Predictions of a model fitted to DFT for known or invented materials

ML-r2SCAN+rVV10 run on amorphous Zr14.2Ti10.4Y7.3Hf2.8O65.5 (remark: a learned potential made the glass) finished: Young's modulus = 131 GPa
ML-r2SCAN+rVV10 run on amorphous Sn61Ag24Ga15 oxide (remark: a learned potential made the glass) finished: Young's modulus = 107 GPa
ML-r2SCAN+rVV10 run on amorphous germanium-silicon-sulfur (40 at.% Ge, 24 at.% Si and 36 at.% S) (remark: a learned potential made the glass) finished: Young's modulus = 51.5 GPa
ML-DFT (r2SCAN) run on titanium-strontium-cobalt-boron glass (83 at.% Ti, 7 at.% Sr, 5 at.% Co and 5 at.% B) (remark: a learned potential made the glass; the modulus is about 15% above a fully relaxed glass's) finished: Young's modulus = 74 GPa
ML-r2SCAN+rVV10 run on amorphous Al79Ni15La6 oxynitride with 24% N (remark: a learned potential made the glass) finished: Young's modulus = 156 GPa
ML-r2SCAN+rVV10 run on amorphous Si22.2Zr6.5P3.9O67.3 (remark: a learned potential made the glass) finished: Young's modulus = 65 GPa
ML-r2SCAN+rVV10 run on amorphous Hf51Zr25Si24 oxide (remark: a learned potential made the glass) finished: Young's modulus = 121 GPa
ML-r2SCAN+rVV10 run on amorphous Al44B32Nb18V6 oxide (remark: a learned potential made the glass) finished: Young's modulus = 90 GPa
ML-r2SCAN+rVV10 run on amorphous germanium-antimony-tellurium-sulfur (31 at.% Ge, 9 at.% Sb, 46 at.% Te and 14 at.% S) (remark: a learned potential made the glass) finished: Young's modulus = 23.1 GPa
ML-r2SCAN+rVV10 run on amorphous Zn29.4In11Y5.5O54.1 (remark: a learned potential made the glass) finished: Young's modulus = 98 GPa
ML-r2SCAN+rVV10 run on amorphous Si30.7Y6.4Hf2.8O27.7N32.5 (remark: a learned potential made the glass) finished: Young's modulus = 151 GPa
ML-r2SCAN+rVV10 run on amorphous Ge21P6Te50Se23 (remark: a learned potential made the glass) finished: Young's modulus = 18.3 GPa
ML-r2SCAN+rVV10 run on amorphous Si29.8Ba5.3O64.9 (remark: a learned potential made the glass) finished: Young's modulus = 58 GPa
ML-r2SCAN+rVV10 run on amorphous Zn17.3Si15.8W4.5O62.4 (remark: a learned potential made the glass) finished: Young's modulus = 65 GPa
ML-r2SCAN+rVV10 run on amorphous lanthanum-tellurium-sulfur (26 at.% La, 25 at.% Te and 49 at.% S) (remark: a learned potential made the glass) finished: Young's modulus = 35.4 GPa
ML-r2SCAN+rVV10 run on amorphous Zn85In15 oxide (remark: a learned potential made the glass) finished: Young's modulus = 92 GPa